Learned estimates of DFT results (not calculations):

triclinic NbMgS$_{2}$O$_{6}$ (space group P1, triclinic); ML-r2SCAN+U; predicted least direct gap slope with log volume: 0.0 eV
monoclinic La$_{4}$SbAs$_{2}$P (space group P2/m, monoclinic); ML-r2SCAN+rVV10; least unscreened plasma energy over polarisations: 0.9 eV
Y2Sc3P5Se10S10 (space group C2/m), at 300 K; ML-r2SCAN+rVV10; median lifetime (heat carriers): 9 ps
tetragonal Ga$_{2}$Mn$_{2}$N$_{3}$ClO$_{12}$ (space group I4/m, tetragonal); ML-r2SCAN+U; largest atomic moment: 4 μB
tetragonal SnIn$_{2}$ZnAs$_{4}$ (space group I-4, tetragonal); ML-r2SCAN+rVV10; magnetic moment: 0.00 μB/atom
rhombohedral NiBrN$_{2}$ (space group R-3m, rhombohedral); ML-PBEsol; size of the spin polarisation at Fermi level: 51 %
orthorhombic CoNiAgS$_{4}$ (space group Imma, orthorhombic); ML-r²SCAN; interband ε2 (1 eV): 16
tetragonal Rh$_{3}$Ni$_{4}$CoMnCa$_{2}$ (space group P4mm, tetragonal); ML-r²SCAN; states at Fermi level: 0.7 per eV per atom
hexagonal Hf$_{5}$Ge$_{3}$N (space group P6$_{3}$/mcm, hexagonal); ML-r²SCAN; colour CIELAB (L*): 74
trigonal CaLiHCl$_{2}$ (space group P3m1, trigonal); ML-r²SCAN; r2SCAN gap without the coupling: 5.2 eV
Cu7H11Pr3O4 (space group P21); ML-r2SCAN+rVV10 (remark: 4f levels left out); predicted least direct gap: 0.6 eV
Ga2InAsTe3 (space group Cm); ML-r2SCAN+rVV10; vibrational free energy (600 K): -207 meV/atom